Machine-learning estimates for possibly hypothetical materials (not calculations)

ML-RPBE gives the (311) face of Ti₂Ru₃W₁₉ (#65) an adsorption energy of H by RPBE of -0.8 eV.
ML-RPBE gives the (111) face of ZrAg₄Cu (#216) an adsorption energy of CH3 by RPBE of 0.7 eV.